Within ML-r²SCAN, LiTa4Os5 (C2/m) is found to have a mass density of 18.4 g/cm³.

Within ML-r2SCAN+rVV10, monoclinic Fe1 Ga2 P3 (C2/m, monoclinic) is found to have a mass density of 4.62 g/cm³.